Machine-learning estimates, not calculations

crystal	case	functional	kinetic barrier to long-range diffusion [eV]
rock-salt MgO	interstitial Be atom carrying total charge 0	ML-estimated r2SCAN	1.65